* SiZnAgAl (Pmmm): ML-DFT-r2SCAN spectral reflectance R(λ) at 633 nm 67.0 %
* CaMn4O5 (C2/m): ML-r2SCAN+U shifted to the HSE06 gap estimated E_onset − Eg 0.791 eV
* SrMg5Sc4Ag3 (P2): ML-DFT-r2SCAN mass per unit volume 3.90 g cm⁻³
* Bi2Te2O (R3m), at 300 K: ML-r2SCAN+rVV10 off-diagonal contribution to lattice thermal conductivity in percent 13.0
* Pm-3m PrHg(110) on Pm-3m CoAl(110): ML-r2SCAN+rVV10 Φ(PrHg) − Φ(CoAl) -1.63 eV
* BaLaMgNbO6 (F-43m): ML-DFT-r2SCAN estimated volumetric deformation potential of the energy gap -2.24 eV
* V4GaP (P4/mcc): ML-DFT-r2SCAN imaginary part of the interband dielectric function at 5 eV 9.1
* TiSn (Cmcm): ML-DFT-r2SCAN imaginary part of the interband dielectric function at 2 eV 16.3